{"formula": "RbNaRuF6", "sg": "P312", "xc": "ML-r2SCAN meta-GGA", "enthalpy of formation [eV per atom]": -2.5}
{"formula": "Cd0.75Zn0.25Se/InP heterostructure on a (001) InP substrate", "xc": "ML-HSE06+SOC", "remark": "this method failed a lab check", "Ev(first layer) - Ev(second layer) [eV]": -0.3}
{"formula": "cubic YNi2(111)/cubic PdGa(100)", "xc": "ML-r²SCAN+rVV10", "remark": "this method failed a lab check", "ideal work of separation (W_sep) [J/m^2]": 3.1}
{"formula": "HfGa2 contact on c-BN(110)", "xc": "ML-r2SCAN meta-GGA", "interfacial energy σ [J/m^2]": 3.1}
{"formula": "BaInBrF", "sg": "#63", "xc": "ML-r2SCAN meta-GGA", "predicted energy gap [eV]": 0.0}
{"formula": "Cu2CrTe3", "sg": "C2/m", "xc": "ML-HSE06 hybrid DFT", "predicted energy gap [eV]": 0.0}
{"formula": "CsKAgTaS4", "sg": "#15", "xc": "ML-HSE06 hybrid DFT", "predicted energy gap [eV]": 3.4}
{"formula": "Sb3AsS6 (001)", "sg": "#11", "case": "from the bulk band edges", "xc": "ML-r²SCAN+rVV10", "E_vac − E_VBM [eV]": 5.5}
{"formula": "Ni2TiSn", "sg": "Fm-3m", "xc": "ML-r²SCAN+rVV10", "enthalpy of formation [eV per atom]": -0.4}
{"formula": "TiCoRhCr intermetallic", "sg": "#216", "xc": "ML-r2SCAN meta-GGA", "bulk modulus [GPa]": 187}
{"formula": "C12H8CdN8", "sg": "#15", "xc": "ML-r²SCAN+rVV10", "mh* [mₑ]": 9}
{"formula": "tin nickel oxide (SnNiO4)", "sg": "#98", "xc": "ML-r²SCAN+U", "modulus of elasticity in shear [GPa]": 58}